Surrogate-model predictions

{"formula": "HfO2", "sg": "Pca21", "case": "S on O's site next to Zr on Hf's site", "xc": "estimated HSE06", "remark": "shallow levels aren't counted", "ε(+4/+2) referenced to the valence band edge [eV]": 1.42}
{"formula": "4H-SiC", "case": "substitutional Sb on the C sublattice paired with an extra, interstitial C atom", "xc": "estimated HSE06", "binding energy (Fermi level at the valence band's top) [eV]": -0.47}